Surrogate-model predictions

The Si_O-Li_i complex in monoclinic HfO2 was studied in ML-estimated HSE06 (remark: shallow levels aren't counted), where its transition level above valence band (+5/+3) equals 2.49 eV.